| Formula | Symmetry | System | Method | Ionization potential [eV] |
|---|---|---|---|---|
| Ba3SI2O | P1 | (1-11) surface, from the bulk band edges | ML-r²SCAN | 4.87 |